Properties predicted by machine learning for known or invented materials (not first-principles results):

amorphous As73Sc18Ta9 oxynitride with 33% N by ML-r²SCAN (remark: a learned potential made the glass) -> predicted energy gap including band tails 2.50 eV
La$_3$ZrTc$_{10}$Ge$_8$ (space group No. 160) by ML-r²SCAN -> formation energy from the elements -0.45 eV/atom
BaLa$_2$ZnO$_5$ (space group No. 140) by ML-r²SCAN -> high-frequency dielectric constant 4.45
Co$_3$InO$_6$ (space group No. 65), (0 0 1) surface plane by ML-r²SCAN -> surface energy γ 1.47 J m⁻²
Tl$_2$PbSnCl$_6$ (space group No. 14) by ML-r2SCAN+rVV10 -> predicted bandgap energy 2.51 eV
Cu host with Cr solute at T = 450 K by ML-r²SCAN -> ΔG$_{seg}$ (bulk → GB) -0.31 eV
CaSrO2 (space group P4/mmm) by ML-r2SCANh -> high-frequency dielectric constant 3.39
Ru2P on ZnO(0001) by ML-r2SCAN with HSE06 band edges (remark: this method failed a lab check) -> Schottky barrier height for electrons -0.21 eV
I41/amd MoB(001) on R-3 BaSnF6(01-12) by ML-r2SCAN+rVV10 with HSE06 band edges (remark: this method failed a lab check) -> Schottky barrier height for electrons 1.18 eV
CaF$_2$ (space group No. 62), Ca-site Li, at the chemical potential limit most favorable to the defect by ML-r2SCAN with HSE06 band edges (remark: further charges may be stable) -> E$_{form}$ (E$_F$ at midgap) -1.74 eV
RaRuO$_3$ (space group No. 194), neutral O vacancy, O-rich regime by ML-r²SCAN -> formation enthalpy 3.43 eV
fcc Pt(100)/half-Heusler VFeSb(110) by ML-r2SCAN+rVV10 with HSE06 band edges (remark: this method failed a lab check) -> Schottky barrier height for electrons 0.71 eV
KNbO$_3$/SrHfO$_3$ interface, pseudomorphic on LaLuO$_3$(001) by an ML model of a dielectric-dependent hybrid + spin-orbit coupling (remark: this method failed a lab check) -> barrier height for electrons going from KNbO$_3$ to SrHfO$_3$ 3.08 eV
amorphous O25C46H21Al8 at 1.457 g/cm³ by ML-r2SCAN+rVV10 (remark: a learned potential made the glass) -> formation energy -0.88 eV/atom
RbPuP$_2$Ag$_7$ (space group No. 14) by ML-r²SCAN -> formation energy from the elements -0.25 eV/atom
K$_2$UO$_2$(P$_2$O$_7$) (space group No. 59), K vacancy by ML-r2SCAN with HSE06 band edges (remark: further charges may be stable) -> (0/1-) thermodynamic transition level above the valence band edge 1.37 eV
W(110) coating on AlF$_3$(10$\bar{1}$0) (rhombohedral trifluoride type) by ML-r2SCAN+rVV10 with HSE06 band edges -> Schottky barrier height for electrons 3.36 eV
WMo on top of HfO$_2$ by ML-r²SCAN (remark: a learned potential made the glass; this method failed a lab check) -> effective work function 3.85 eV
NaZr$_2$SbAs$_2$O$_{12}$ (space group No. 3), neutral Zr vacancy, Zr-rich regime by ML-r²SCAN -> formation enthalpy 15.88 eV
LaV$_7$O$_{19}$ (space group No. 188), T = 300 K by ML-r²SCAN -> isotopically pure lattice thermal conductivity 1.29 W m⁻¹ K⁻¹
Cd$_2$CoTeSe$_2$ (space group No. 13) by ML-r²SCAN -> isotropic average of the lattice thermal conductivity tensor at 300 K without isotopic disorder (phonon Boltzmann equation, r2SCAN meta-GGA) 2.40 W m⁻¹ K⁻¹
Hf8Ga2Ir7N6 (space group Ima2) by ML-r²SCAN -> room-temperature resistivity 68 μΩ·cm
CsBaF3 (space group Pnma), (101) surface by ML-r²SCAN -> surface energy γ 0.31 J m⁻²
CrFeCo$_4$Ga$_2$ (space group No. 166), (01$\bar{1}$8) surface plane by ML-BEEF-vdW, on RPBE's structures -> E$_{ads}$(H) from BEEF-vdW -0.71 eV